Surrogate-model predictions

With ML-predicted r2SCAN+rVV10, we obtain for a Zr5Te4(110)/InTe(111) stack a work of separation W_sep of 0.72 J/m^2.

With ML-predicted r2SCAN+rVV10, we obtain for Fm-3m ThP(100) on P21/c TlAsS2(001) (remark: this method failed a lab check: work of separation) a work of separation W_sep of 1 J/m^2.